RbAlBeSe3 [Cmcm] by ML-r2SCAN meta-GGA => r2SCAN gap without the coupling 2.56 eV